# Output of a DFT surrogate for possibly hypothetical materials

Calculations on a V$_\text{O}$ center in NdTaO$_{4}$ (I4$_{1}$/a) with ML-r2SCAN with HSE06 band edges (remark: further charges may be stable; 4f levels left out) yield a (0/+) donor level above the valence band of 3.93 eV.
Calculations on a Cl$_\text{O}$ center in Zn$_{3}$Mo$_{2}$O$_{9}$ (P2$_{1}$/m) with ML-r2SCAN with HSE06 band edges (remark: further charges may be stable) yield a (0/+) donor level above the valence band of 3.08 eV.
With ML-r2SCAN with HSE06 band edges, we obtain for a H$_\text{i}$ center in BaSr$_{2}$MgSe$_{4}$ (Cmcm) (remark: further charges may be stable) a (0/+) donor level above the valence band of 1.71 eV.
With ML-HSE06, we obtain for Ni on Sn's site in MgBeSn2P4 (I-4) (remark: further charges may be stable) a (0/+) donor level above the valence band of 0.06 eV.
With ML-HSE06, we obtain for As vacancy in Li4SrAs2 (R-3m) (remark: further charges may be stable) a (0/+) donor level above the valence band of 1.57 eV.
Calculations on a S$_\text{P}$ center in AsP$_{5}$ (Cm) with ML-r2SCAN+rVV10 with HSE06 band edges (remark: further charges may be stable) yield a (0/+) donor level above the valence band of 0.20 eV.
Calculations on a W$_\text{Ta}$ center in BiTaO$_{4}$ (Pnna) with ML-HSE06 (remark: further charges may be stable) yield a (0/+) donor level above the valence band of 3.52 eV.
Calculations on a Sr$_\text{Ag}$ center in BaYAgSe$_{3}$ (Cmcm) with ML-HSE06 (remark: further charges may be stable) yield a (0/+) donor level above the valence band of 2.07 eV.
With ML-DD-RSH-CAM, we obtain for a V$_\text{O}$ center in Mg$_{2}$SiO$_{4}$ (Imma) (remark: further charges may be stable) a (0/+) donor level above the valence band of 5.68 eV.
Calculations on a V$_\text{Se}$ center in ZnGaSeN (R3m) with ML-DD-RSH-CAM (remark: further charges may be stable) yield a (0/+) donor level above the valence band of 1.25 eV.
Calculations on a H$_\text{i}$ center in InSb (F$\bar{4}$3m) with ML-r2SCAN+rVV10 with HSE06 band edges (remark: further charges may be stable) yield a (0/+) donor level above the valence band of 0.36 eV.
Calculations on an In$_\text{i}$ center in ordered In$_{0.75}$Ga$_{0.25}$N (Cm) with ML-r2SCAN with HSE06 band edges (remark: further charges may be stable) yield a (0/+) donor level above the valence band of 0.95 eV.
Calculations on a N$_\text{i}$ center in LaAl$_{3}$N$_{4}$ (P1) with ML-DD-RSH-CAM (remark: further charges may be stable) yield a (0/+) donor level above the valence band of 1.40 eV.
Calculations on P on N's site in Mg2NF (I41/amd) with ML-r2SCAN with HSE06 band edges (remark: further charges may be stable) yield a (0/+) donor level above the valence band of 0.90 eV.
Calculations on a F$_\text{Te}$ center in MgTe (P6$_{3}$mc) with ML-DD-RSH-CAM (remark: further charges may be stable) yield a (0/+) donor level above the valence band of 2.84 eV.
Calculations on a Cr$_\text{Sb}$ center in CuPdSbS$_{3}$ (P2$_{1}$2$_{1}$2$_{1}$) with ML-HSE06 (remark: further charges may be stable) yield a (0/+) donor level above the valence band of 0.01 eV.